crystal; space group; system; theory; remark; (-/0) defect level above the top of the valence band [eV]
ordered ZnGeAu2Se0.5S3.5; I4_1/amd; point defect V_Au; ML-hybrid DFT (HSE06); further charges may be stable; 0.20
double perovskite NbInBa2O6; -; point defect W_Nb; ML-hybrid DFT (HSE06); further charges may be stable; 4.43
GaAc2N3; C2/c; point defect N_Ga; ML-hybrid DFT (HSE06); further charges may be stable; 1.93
ordered Ge0.5Si0.5; F-43m; point defect Al_Ge; ML-hybrid DFT (HSE06); further charges may be stable; 0.04
CaH2P2O7; C2/c; point defect Li_Ca; ML-hybrid DFT (HSE06); further charges may be stable; 1.26
BeSiAsP; I2_12_12_1; point defect Cl_As; ML-hybrid DFT (HSE06); further charges may be stable; 1.83
Pb6Sb6S17; P21212; Zr on Pb's site; ML-r²SCAN with HSE06 band edges; further charges may be stable; 1.61
K3FeS3; P21/c; Cl on S's site; ML-DD-RSH-CAM; further charges may be stable; 3.34
SnZr3O8; I-42m; point defect Nb_Zr; ML-r²SCAN with HSE06 band edges; further charges may be stable; 4.46
Rb2Sc2Bi2PdO8; Cc; Rb on Pd's site; ML-DD-RSH-CAM; further charges may be stable; 1.37
N4C3; R-3m; interstitial C; ML-hybrid DFT (HSE06); further charges may be stable; 3.38
BaSiAs2O8; C2/m; point defect Nb_Si; ML-r²SCAN with HSE06 band edges; further charges may be stable; 4.61
MgAgAsO4; I-4; point defect Li_Mg; ML-hybrid DFT (HSE06); further charges may be stable; 0.81
Pr4Na5Si4O16F; I-4; point defect N_O; ML-r²SCAN with HSE06 band edges; "further charges may be stable; 4f levels left out"; 2.56
InLiO2; P4_2/n; point defect N_O; ML-r²SCAN with HSE06 band edges; further charges may be stable; 2.21
Sn3Co2GaInLi2Te7; I-4; point defect Mg_In; ML-r²SCAN+rVV10 with HSE06 band edges; further charges may be stable; 0.03
Cu2BiLaO2Se2; P4mm; point defect Sn_Bi; ML-hybrid DFT (HSE06); further charges may be stable; 0.14
Si15H13F; Cc; point defect S_F; ML-r²SCAN+rVV10 with HSE06 band edges; further charges may be stable; 1.59
AgZnInTe3; Cm; Li on Zn's site; ML-r²SCAN+rVV10 with HSE06 band edges; further charges may be stable; 0.03
ScSiTe3; P-31m; point defect Sb_Te; ML-r²SCAN+rVV10 with HSE06 band edges; further charges may be stable; 0.53
Ag2P3; C2/m; point defect C_P; ML-r²SCAN with HSE06 band edges; further charges may be stable; 0.15
TlVO9S2; P2_12_12_1; point defect Si_V; ML-r²SCAN with HSE06 band edges; further charges may be stable; 1.66
CdTe; F-43m; F on Te's site; ML-r²SCAN+rVV10 with HSE06 band edges; further charges may be stable; 1.22
WS2; R3m; point defect Cl_S; ML-hybrid DFT (HSE06); further charges may be stable; 1.51